CsInI3 (P-1)
functional: ML-r2SCAN+rVV10
estimated least direct gap with spin-orbit coupling: 2.5 eV

Sc2PbHgO6 (R3)
functional: ML-r2SCAN
estimated least direct gap with spin-orbit coupling: 1.6 eV

Ba2AuPO6 (C2/m)
functional: ML-HSE06
estimated least direct gap with spin-orbit coupling: 3.4 eV

Rb3TaPo2S2 (Fmm2)
functional: ML-r2SCAN+rVV10
estimated least direct gap with spin-orbit coupling: 1.5 eV

PtSnF6 (C2/m)
functional: ML-HSE06
estimated least direct gap with spin-orbit coupling: 3.5 eV

SrNbF7 (P21/c)
functional: ML-r2SCAN
estimated least direct gap with spin-orbit coupling: 5.4 eV

YCuTe2 (P-421m)
functional: ML-HSE06
estimated least direct gap with spin-orbit coupling: 1.3 eV

KNaSr4Re2O12 (Fm-3m)
functional: ML-r2SCAN
estimated least direct gap with spin-orbit coupling: 2.3 eV